Estimated by a model fitted to DFT

## hexagonal BN (P6_3/mmc), vacancy-mediated Cl diffusion on the N sublattice, q = +3
ML-HSE06 results
migration barrier: 5.26 eV

## garnet Y3Al5O12 (Ia-3d), Ta diffusing interstitially, q = 0
ML-predicted r2SCAN results
migration barrier: 1.1 eV

## cubic Y2O3 (Ia-3), Zn on Y's site next to a vacancy of Y
surrogate HSE06 results
remark: shallow levels aren't counted
(-/2-) defect level above the top of the valence band: 2.18 eV

## low quartz (SiO2), K at an interstitial site complexed with a Si interstitial (K(i)–Si(i))
ML-HSE06 results
E_bind ((K(i)-Si(i))^× formed from K(i)^• + Si(i)′, energy cost of separating the pair): 2.08 eV

## 4H-SiC (P63mc), Mg on Si's site next to Nb on C's site
surrogate HSE06 results
remark: shallow levels aren't counted
(2+/+) defect level below the bottom of the conduction band: 2.92 eV

## rock salt MgO (Fm-3m), vacancy-mediated Nb diffusion on the Mg sublattice, q = -1
ML-r2SCAN results
migration barrier: 3.19 eV

## wurtzite BeO, Be-site Fe complexed with Be-site Na (Fe(Be)–Na(Be))
surrogate HSE06 results
remark: shallow levels aren't counted
(-/2-) defect level above the top of the valence band: 8.19 eV

## 2H-WSe2 (P63/mmc), Hf on W's site next to a vacancy of Se
surrogate HSE06 results
E_bind (neutral defects, energy cost of separating the pair): 0.44 eV

## wurtzite GaN (P63mc), Nb on Ga's site next to interstitial Na
surrogate HSE06 results
E_bind ((Nb(Ga)-Na(i))^• formed from Nb(Ga)^× + Na(i)^•, energy cost of separating the pair): 0.27 eV

## monoclinic ordered Hf0.5Zr0.5O2 (Pc), Hf-site Li complexed with O-site S (Li(Hf)–S(O)), atomically ordered alloy
estimated HSE06 results
E_bind ((Li(Hf)-S(O))^••• formed from Li(Hf)′ + S(O)^••••, energy cost of separating the pair): 5.03 eV

## rutile SnO2 (P4_2/mnm), Co diffusing interstitially, q = +1
surrogate r2SCAN results
migration barrier: 0.51 eV

## bixbyite In2O3 (Ia-3), W diffusing interstitially, q = +3
estimated r2SCAN results
migration barrier: 1.66 eV

## monoclinic ZrO2 (P21/c), Fe on Zr's site next to interstitial Na
ML-estimated HSE06 results
E_bind ((Fe(Zr)-Na(i))′ formed from Fe(Zr)′′ + Na(i)^•, energy cost of separating the pair): 1 eV

## zinc blende CdTe (F-43m), vacancy-mediated Y diffusion on the Cd sublattice, q = -1
surrogate r2SCAN results
migration barrier: 1.29 eV

## diamond-cubic Ge (Fd-3m), substitutional Sn impurity complexed with N at an interstitial site (Sn(Ge)–N(i))
ML-predicted HSE06 results
E_bind (Fermi energy at the conduction band edge, energy cost of separating the pair): 0.08 eV

## anatase TiO2, Ti-site Fe complexed with O-site Se (Fe(Ti)–Se(O))
ML-predicted HSE06 results
remark: shallow levels aren't counted
(5+/3+) defect level above the top of the valence band: 1.42 eV

## ferroelectric orthorhombic HfO2, Hf-site Cd complexed with Hf-site Li (Cd(Hf)–Li(Hf))
ML-estimated HSE06 results
E_bind ((Cd(Hf)-Li(Hf))′′ formed from Cd(Hf)′ + Li(Hf)′, energy cost of separating the pair): 0.91 eV

## β-Si3N4, Si-site Y complexed with Si-site Zn (Y(Si)–Zn(Si))
ML-HSE06 results
remark: shallow levels aren't counted
(+/0) defect level above the top of the valence band: 0.28 eV

## tetragonal ZrSiO4 (I4_1/amd), Zr-site B complexed with Zr-site Nb (B(Zr)–Nb(Zr))
estimated HSE06 results
E_bind ((B(Zr)-Nb(Zr))′′′ formed from B(Zr)′′ + Nb(Zr)′, energy cost of separating the pair): 0.05 eV

## GaAs (F-43m), F migration by the vacancy mechanism, zinc-blende, on As's site, paired with a vacancy of As, charge -1
estimated r2SCAN results
migration barrier: 2.67 eV

## α-SnO, Sn-site B complexed with O-site Cl (B(Sn)–Cl(O))
estimated HSE06 results
remark: shallow levels aren't counted
(+/0) defect level above the top of the valence band: 0.09 eV

## w-AlN, Al-site Ge complexed with Ni at an interstitial site (Ge(Al)–Ni(i))
estimated HSE06 results
E_bind (neutral defects, energy cost of separating the pair): 0.86 eV

## cubic InP (F-43m), In-site Ge complexed with a P interstitial (Ge(In)–P(i))
ML-predicted HSE06 results
E_bind ((Ge(In)-P(i))^• formed from Ge(In)^• + P(i)^×, energy cost of separating the pair): 0.5 eV

## cubic GaSb, Sb-site Si complexed with F at an interstitial site (Si(Sb)–F(i))
estimated HSE06 results
E_bind ((Si(Sb)-F(i))^× formed from Si(Sb)′ + F(i)^•, energy cost of separating the pair): 0.7 eV